Estimated by a model fitted to DFT

According to estimated r²SCAN+rVV10, tetragonal NbTe4 (100) with a hexagonal Be (10-11) overlayer has a work of separation of 0.66 J/m².